* amorphous Ge31Si18Sb33Te18: ML-r²SCAN with HSE06's shift (remark: a learned potential made the glass; this method failed a lab check) estimated band gap energy by the Tauc method 0.33 eV
* Li4MnTaO6 (lithium manganese tantalum oxide) [C2]: ML-r²SCAN+U (remark: without LO-TO splitting) ω_max(Γ) 743 cm^-1
* a-SiO2/a-HfO2 interface with Cs–Po oxide interlayer (cation ratio 75:25): ML-r2SCAN (remark: a learned potential made the glass; this method failed a lab check; the HfO2 is largely crystalline) change in threshold voltage -1.936 V
* ZrSi2/GaN(0001): ML-r²SCAN with HSE06 band edges (remark: this method failed a lab check) n-type SBH 0.53 eV
* ordered Mg0.75Zn0.25(30-31) slab [P63/mmc]: ML-LDA vacuum work function 3.95 eV
* Co2Al9(101) (P21/c) deposited on AuI(001) (P42/ncm): ML-r²SCAN+rVV10 with HSE06 band edges (remark: this method failed a lab check) n-type SBH 1.44 eV
* Na3Co3MnO8 [R-3m], (0001) surface: ML-r²SCAN+U+rVV10 ionisation energy 1.94 eV
* amorphous 41SrO·39ZrO2·20HfO2: ML-r²SCAN+rVV10 (remark: a learned potential made the glass) Young's modulus 92 GPa
* BaTiO3/Ba0.5Pb0.5Sn0.5Ti0.5O3 heterostructure (substrate: AgTaO3(001)): an ML model of a dielectric-dependent hybrid+SOC (remark: this method failed a lab check) hole barrier from BaTiO3 into Ba0.5Pb0.5Sn0.5Ti0.5O3 -0.20 eV
* Cu-Mn compound CuMn [Pm-3m], (110) facet: an ML model of the study of adsorption in HSE06+D4 (starting from r²SCAN's structures) energy of adsorption of oxygen from D4-corrected HSE06 -0.57 eV
* SiTe2 [I-42d], at 300 K: ML-r²SCAN+rVV10 lattice thermal conductivity κ_pure of isotopically pure material 3.3 W/(m K)
* KSc2AgSe4 [Imm2]: ML-r2SCAN ε_∞ 7.40
* a-Lu0.6Si0.4O1.7 on a GaN substrate: ML-r²SCAN with hybrid band edges (remark: a learned potential made the glass; this method failed a lab check) electron tunneling barrier 2.52 eV
* YMgCrS4 (yttrium magnesium chromium sulfide) [Imma], (013) facet: ML-r2SCAN S adsorption energy (r2SCAN) -0.22 eV
* LiV5Cl12 (lithium vanadium chloride) [Pmn21]: ML-HSE06 estimated band gap E_g 0.87 eV
* Pd(111) (Fm-3m) deposited on SrV2O6(001) (Pnma): ML-r²SCAN+rVV10 with HSE06 band edges (remark: this method failed a lab check) n-type SBH 0.90 eV